compound & space group & system & functional & remark & result \\
\hline
FeSi (iron monosilicide) & P$\bar{6}$m2 & Si interstitial migration, path: the easiest & ML-r²SCAN on a learned potential's paths & - & diffusion barrier 0.87 eV \\
BeLi$_2$S$_2$ & Ibam & - & ML-DFT-r2SCAN & - & electron band mass 0.54 m0 \\
Rh(111) on Pt2Si(100) (ThH2 structure) & - & - & ML-r²SCAN+rVV10 & this method failed a lab check & interface separation energy 3.90 J m-2 \\
cubic silver bromide (111)/rhombohedral molybdenum disulfide (0001) heterostructure & - & - & ML-r²SCAN+rVV10 with HSE06 band edges & - & valence band offset ΔE$_v$ (positive if lower in MoS$_2$) 0.01 eV \\
Rh$_2$Hf$_3$B$_2$ (01$\bar{1}$2) & P$\bar{3}$m1 & - & ML-DFT-r2SCAN & - & specific surface energy 2.09 J m-2 \\
MoSeS (molybdenum sulfide selenide) & R3m & W dopant on a Mo site, under the most favorable growth conditions for the defect & ML-r²SCAN+rVV10 with HSE06 band edges & further charges may be stable & E$_{form}$ (E$_F$ at midgap) 0.00 eV \\
MgCu$_2$SiSe$_3$S & Cm & Se interstitial, under the most favorable growth conditions for the defect & ML-r²SCAN+rVV10 with HSE06 band edges & further charges may be stable & E$_{form}$ (E$_F$ at midgap) 2.38 eV \\
MoPO4F & C2/m, no. 12 & - & ML-r²SCAN+U & - & m$_h$ 4.1 m0 \\
Zr$_3$Ir on top of 4H-SiC(0001) & - & - & ML-r²SCAN with HSE06 band edges & this method failed a lab check & n-type barrier height 0.92 eV \\
HfCu5Al7 & Imm2 & (001) surface & an ML model of the study of adsorption in HSE06+D4 (starting from r²SCAN's structures) & - & E$_{ads}$(Cl) from HSE06+D4 -1.94 eV \\
In$_x$Ga$_{1-x}$P (x = 0.5)/Al$_x$Ga$_{1-x}$As (x = 0.1875) heterojunction on GaAs(001) & - & - & ML-HSE06 + SOC & this method failed a lab check & valence band offset ΔE$_v$ (positive if lower in Al$_{0.1875}$Ga$_{0.8125}$As) -0.36 eV \\
YBiAlRhO6 & P-1 & F on O's site & ML-r²SCAN with HSE06 band edges & further charges may be stable & ε(+/0) − E$_v$ 2.16 eV \\
rhombohedral KErS$_2$(10$\bar{1}$4)/tetragonal Cu$_2$CdSiTe$_4$(001) heterostructure & - & - & ML-r²SCAN+rVV10 with HSE06 band edges & 4f levels left out & valence band offset ΔE$_v$ (positive if lower in Cu$_2$CdSiTe$_4$) -1.45 eV \\
AgCd2GaTe4 & I-4 & - & ML-r²SCANh & - & static dielectric constant 10.7 \\
IrCuCa$_3$O$_6$ (20$\bar{1}$) & C2/c & - & ML-DFT-r2SCAN & - & specific surface energy 1.08 J m-2 \\
Li$_5$V$_{13}$Sb$_4$Mo$_2$ & Cmmm & - & ML-DFT-r2SCAN & - & bare plasma frequency ω$_{pl}$ 1.96 eV \\
Zr3Ga2 on AlGaN2(000-1) & - & - & ML-DFT-r2SCAN & - & interface energy per unit area -0.26 J m-2 \\
Pd$_2$Ge & Cmc2$_1$ & - & ML-DFT-r2SCAN & - & ΔH$_f$ -0.49 eV per atom \\
WMoY$_2$S$_7$ & P2$_1$2$_1$2$_1$ & - & ML-r²SCAN+rVV10 & - & predicted energy band gap 0.79 eV \\
a-Ge$_8$As$_8$Sb$_9$S$_{75}$ & - & - & an ML model of a learned potential & - & dens. 2.76 g/cm³ \\
Bi$_2$YO$_4$I & P4/mmm & Sn dopant on a Bi site, under the most favorable growth conditions for the defect & ML-r²SCAN with HSE06 band edges & further charges may be stable & E$_{form}$ (E$_F$ at midgap) 1.47 eV \\
amorphous Si76Th13Ta11 oxynitride with 39% N & - & - & ML-DFT-r2SCAN & a learned potential made the glass & predicted electronic band gap taking tail states into account 2.57 eV \\
amorphous Al74Sc20Zr6 oxynitride with 38% N & - & - & ML-r²SCAN+rVV10 & a learned potential made the glass & formation energy E$_f$ -2.58 eV per atom \\
Zr$_3$Cu$_4$Si$_2$ on top of germanium(110) & - & - & ML-DFT-r2SCAN & - & interface energy per unit area 0.39 J m-2 \\
C$_6$H$_5$N$_2$Cl & P$\bar{1}$ & - & ML-r²SCAN+rVV10 & - & ΔH$_f$ -0.02 eV per atom \\
yttrium monoselenide on top of silicon(001) & - & - & ML-r²SCAN with HSE06 band edges & this method failed a lab check & n-type barrier height 0.47 eV \\
ScPt on top of H-terminated diamond(111) & - & - & ML-r²SCAN with HSE06 band edges & this method failed a lab check & n-type barrier height 4.39 eV \\
CuY$_2$Ge$_6$ & Amm2 & - & ML-DFT-r2SCAN & - & predicted energy band gap 0.00 eV \\
Y$_2$Mo$_3$O$_{12}$ (yttrium molybdate) & Pba2 & Mn dopant on a Mo site & ML-DFT-HSE06 & further charges may be stable & acceptor ionization energy (0/−) 2.29 eV \\
a-Ge$_{16}$Sb$_{23}$Se$_{12}$S$_{49}$ & - & - & ML-r²SCAN+rVV10 & a learned potential made the glass & formation energy E$_f$ -0.23 eV per atom \\
Ti$_3$Lu/a-SiO$_2$ gate stack & - & - & ML-DFT-r2SCAN & a learned potential made the glass; this method failed a lab check & effective work function (EWF) 3.40 eV \\
amorphous Zr0.6Mg0.4O1.37N0.15 on monolayer MoSe2 & - & - & ML-r²SCAN with hybrid band edges & a learned potential made the glass; this method failed a lab check & CBO (barrier for electrons) 2.17 eV \\